crystal	space group	theory	effective electron mass in the c direction [mₑ]
orthorhombic Mg2SiSe4	No. 69	ML-r2SCAN+rVV10	0.4
trigonal CoMg2NaH8	No. 164	ML-r2SCAN	1.0
trigonal Ag2ThAs2	No. 164	ML-r2SCAN	0.8
monoclinic CuTi2Mg4K2O10	No. 14	ML-r2SCAN	13